BiAlO3 in R3c, C on O's site; ML-HSE06 (remark: further charges may be stable); trap level E_t − E_v (-/0) 2.46 eV
barium thiosilicate (Ba2SiS4) in Ama2, Ba monovacancy; ML-r2SCAN with HSE06 band edges (remark: further charges may be stable); trap level E_t − E_v (-/0) 0.97 eV
BaAu2O4 in I4_1/a, H interstitial; ML-r2SCAN with HSE06 band edges (remark: further charges may be stable); trap level E_t − E_v (-/0) 2.43 eV
SiO2 in P3221, Fe on Si's site; ML-DD-RSH-CAM (remark: further charges may be stable); trap level E_t − E_v (-/0) 4.00 eV
Hf3Zr3Sn14O40 in P2_1/m, Cr dopant on a Sn site; ML-r2SCAN with HSE06 band edges (remark: further charges may be stable); trap level E_t − E_v (-/0) 2.19 eV
AgAsO3 in C2/m, N dopant on an O site; ML-r2SCAN with HSE06 band edges (remark: further charges may be stable); trap level E_t − E_v (-/0) 1.23 eV
La2CuAlSe5 in Cmc21, Al on La's site; ML-r2SCAN+rVV10 with HSE06 band edges (remark: further charges may be stable); trap level E_t − E_v (-/0) 1.56 eV
zirconia (ZrO2) in P2_1/c, Ti dopant on a Zr site; ML-HSE06 (remark: further charges may be stable); trap level E_t − E_v (-/0) 3.81 eV
GaAl3(BO3)4 in R32, Si dopant on a B site; ML-HSE06 (remark: further charges may be stable); trap level E_t − E_v (-/0) 5.69 eV
Cu2MgIn2S5 in I-42d, Mg-on-Cu antisite; ML-HSE06 (remark: further charges may be stable); trap level E_t − E_v (-/0) 1.77 eV
Ca5Sn2As6 in Pbam, Li dopant on a Ca site; ML-r2SCAN+rVV10 with HSE06 band edges (remark: further charges may be stable); trap level E_t − E_v (-/0) 0.01 eV
In3SiF7 in Cm, P dopant on a Si site; ML-HSE06 (remark: further charges may be stable); trap level E_t − E_v (-/0) 1.74 eV
zinc-blende cupric oxide, N dopant on an O site; ML-DD-RSH-CAM (remark: further charges may be stable); trap level E_t − E_v (-/0) 2.01 eV
magnesium silicon arsenide (MgSiAs2) in I-42d, Si self-interstitial; ML-HSE06 (remark: further charges may be stable); trap level E_t − E_v (-/0) 1.58 eV
yttrium oxyborate (Y3BO6) in Cmc2_1, O monovacancy; ML-DD-RSH-CAM (remark: further charges may be stable); trap level E_t − E_v (-/0) 6.61 eV
Ta4Co5Sb5 in I-4, O dopant on a Sb site; ML-r2SCAN+rVV10 with HSE06 band edges (remark: further charges may be stable); trap level E_t − E_v (-/0) 0.83 eV